Machine-learning estimates, not calculations

When TiO2-terminated cubic perovskite-type SrTiO₃ (001) covered by La (001) is calculated with estimated r²SCAN+rVV10 (remark: this method failed a lab check: a work of adhesion's change between two substrates), the ideal work of separation (W_sep) is 2.6 J/m^2.
When a film of MoN (101̄1) (P6₃mc) on MnAs (101̄0) (P6₃/mmc) is calculated with estimated r²SCAN+rVV10, the separation work is 1.9 J/m^2.